This document contains no calculations or measurements, only machine-learned estimates of what each named method would give. Some random noise has been added.

ML-hybrid DFT (HSE06) | a H substitutional on Te next to interstitial Cu in cubic CdTe | association energy (energy cost of separating the pair) for neutral defects | 0.9 eV
For a system consisting of the (V$_{\mathrm{Ge}}$ + W$_{\mathrm{Ge}}$) complex in zinc-blende GeSi (ordered alloy), the ML-hybrid DFT (HSE06) pair binding energy (neutral pair from neutral constituents, positive = bound) is 2.0 eV.
Our ML-DFT (r2SCAN) estimate of the minimum segregation energy (interface minus semiconductor interior, at the most favourable site) for a single vanadium interstitial located at the SiGe(001)/Zn boundary (remark: an idealized interface) is -1.41 eV.
Next is the Ge_Si substitutional defect at the interface that Si(111) forms with Y$_{3}$Ge$_{5}$ (remark: an idealized interface), where ML-DFT (r2SCAN) puts the best-site segregation energy at 0.0 eV.
If you need the relaxed film-substrate work of separation for a layer of Cu(111) on a substrate of CaO(001) with 1/4 ML of C sandwiched between them (remark: not checked against measurements), ML-DFT (r2SCAN) gives 0.7 J/m2.
Going by ML-hybrid DFT (HSE06), the association energy (positive if bound) for neutral pair from neutral constituents for Cr on the W site neighboring a vanadium interstitial in 2H-WSe2 should be 1.79 eV.
Applied to P at a site normally held by Ge located at the Ge(110)/TiSi$_{2}$ (C54) boundary (remark: an idealized interface), ML-DFT (r2SCAN) gives the interfacial segregation energy as about -1.1 eV.
The entry for the F_N–Wᵢ complex in c-BN records the ML-hybrid DFT (HSE06) binding energy Eb (energy released on pairing) for neutral defects as 3.2 eV.
Going by ML-DFT (r2SCAN), the segregation energy (dopant energy at the best interface site minus that inside the semiconductor) for the C interstitial where ZrGe$_{2}$ (C49) meets Si(001) (remark: an idealized interface) should be about -1.5 eV.
The entry for an interface holding Cl at 1/4 monolayer coverage between W(110) and polar orthorhombic hafnia-structured HfO$_{2}$(210) (remark: not checked against measurements) records the ML-DFT (r2SCAN) work of separation (relaxed separated slabs minus the joined interface, per unit area, with the impurity on its preferred side) as 0.1 J/m2.
In the ML-r2SCAN+rVV10 description of the Be(0001)/Mo-terminated MoB$_{2}$(0001) junction incorporating 11.2 atoms/nm² of H (remark: this method has passed no lab check, and failed one on pairs that react), the work of separation is 2.35 J/m2.
Note on the complex formed by the Hf interstitial and Pd on the In site in CuAu-I ordered In0.5Ga0.5As (an ordered alloy): binding energy Eb (neutral defects, isolated defects minus complex) with ML-hybrid DFT (HSE06) is 1.9 eV.
